compound  space group  case  method  remark  result
Ho2C2S7  Fd-3m  -  ML-r²SCAN  -  hole mass 1.32 m_e
ZnSe/In0.5625Al0.25Ga0.1875As0.0625P0.9375 on GaAs(001)  -  -  ML-HSE06 with spin–orbit coupling  this method failed a lab check  electron barrier from the first layer into the second 0.15 eV
non-crystalline Ag<sub>3</sub>Se<sub>2</sub>  -  -  ML-r²SCAN+rVV10  a learned potential made the glass  density 7.45 g/cm³
melt-quenched amorphous Al0.56Hf0.35Y0.09Ox  -  -  ML-r²SCAN  a learned potential made the glass  static dielectric constant 13.3
Mn  I-43m  dilute Ru dopant  ML-r²SCAN  -  heat of solution from its element -0.70 eV
non-crystalline germanium-antimony-phosphorus (18 at.% Ge, 15 at.% Sb and 67 at.% P)  -  -  ML-r²SCAN+rVV10  a learned potential made the glass  Young's modulus 41.2 GPa
Ba7 O18 Sc6 Ti1  R-3  -  ML-r²SCAN  -  estimated band gap 3.36 eV
Na1 Sb1  P2<sub>1</sub>/c  -  ML-HSEsol  -  estimated band gap 0.95 eV
Al2 Ca4 O11 Si2  C2  -  an ML model of an optimally tuned hybrid  -  estimated band gap 8.08 eV
Co(10-10) contact to single-layer GaTe  -  -  ML-r²SCAN+rVV10 with HSE06 band edges  this method failed a lab check  electron barrier 0.61 eV
(101) Cu1 Ga2 La3 surface  Pnma  -  ML-r²SCAN  -  surface energy 0.84 J/m²
SnSr in contact with a-SiO<sub>2</sub>  -  -  ML-r²SCAN  a learned potential made the glass  unrelaxed work of separation 1.61 J/m²
(100) Gd1 Rb1 Te4 surface  P4/nbm  from the bulk band edges  ML-r²SCAN+rVV10  -  ionization potential 4.16 eV
monoclinic Ba<sub>2</sub>ZnO<sub>3</sub>(001)/cubic Si(110) heterojunction  -  -  ML-r²SCAN+rVV10 with HSE06 band edges  -  valence offset (film less substrate) -2.78 eV
Al4 As4 Se1 Zn1  R3m  -  ML-r²SCAN  -  mean linear thermal expansion at 300 K 5.4 ppm/K
Ba<sub>0.5</sub>Pb<sub>0.5</sub>Hf<sub>0.75</sub>Ge<sub>0.25</sub>O<sub>3</sub>–Ba<sub>0.5</sub>Pb<sub>0.5</sub>Zr<sub>0.75</sub>Ti<sub>0.25</sub>O<sub>3</sub> heterointerface, (001) orientation, at the in-plane lattice constant of Ba<sub>0.5</sub>Pb<sub>0.5</sub>Zr<sub>0.5</sub>Ge<sub>0.5</sub>O<sub>3</sub>  -  -  an ML model of a dielectric-dependent hybrid with spin–orbit coupling  this method failed a lab check  electron barrier from the first layer into the second -0.63 eV
non-crystalline Si<sub>17.7</sub>Ge<sub>9.3</sub>Zr<sub>6.3</sub>O<sub>66.7</sub>  -  -  ML-r²SCAN with HSE06's shift  a learned potential made the glass; this method failed a lab check  estimated Tauc gap 5.90 eV
layered perovskite Ca<sub>3</sub>Ti<sub>2</sub>O<sub>7</sub>(100)/trigonal CaMg<sub>2</sub>As<sub>2</sub>(0001) heterojunction  -  -  ML-r²SCAN+rVV10 with HSE06 band edges  -  valence offset (film less substrate) -3.28 eV
As1 N1 O6 Sm1  P2<sub>1</sub>  -  ML-r²SCAN  -  bulk modulus 58 GPa
Mg3Rh3Ge  R-3m  -  ML-r²SCAN  -  estimated band gap 0.00 eV
non-crystalline Zn<sub>16.2</sub>Zr<sub>10.8</sub>Hf<sub>10.4</sub>Si<sub>4.2</sub>O<sub>41.5</sub>N<sub>16.9</sub>  -  -  ML-r²SCAN+rVV10  a learned potential made the glass  Young's modulus 126 GPa
In1 K3 O3  P-1  -  ML-r²SCAN and HSE06  -  electronic permittivity 2.79
O6 Ru1 Y2  C2/c  -  ML-r²SCAN  -  hole mass 7.2 m_e
Fm-3m AcH2(111) on P3221 SiO2(10-10)  -  -  ML-r²SCAN+rVV10 with HSE06 band edges  this method failed a lab check  electron barrier 2.45 eV
Cu3 Ga2 P2 Sc3 Se6  P-42c  -  ML-r²SCAN+rVV10  -  estimated band gap 0.45 eV
C  P6<sub>3</sub>/mmc  dilute F substitutional  ML-r²SCAN+rVV10  -  heat of solution from its element 4.60 eV
Ag1 Cl4 Na1 Pb1  P1  -  ML-r²SCAN+rVV10  -  mean electron effective mass 1.12 electron masses
Ga1 P2 Rb1  P2<sub>1</sub>  (Rb_Ga + Ga_Rb) defect complex, charge: 0  ML-r²SCAN  -  energy to exchange two nearby atoms 3.25 eV
RbSnCl3  P21  -  ML-HSE06  -  estimated band gap 3.71 eV
Li1 Mg2 Sc1 Te4  Pmn2<sub>1</sub>  -  ML-HSE06  -  estimated band gap 3.01 eV
CaPtRh2O6  Cmmm  (001) surface  ML-r²SCAN  -  work function 4.76 eV
Na1 O6 Pb2 Re1  Pa-3  -  ML-HSE06  -  estimated band gap 3.09 eV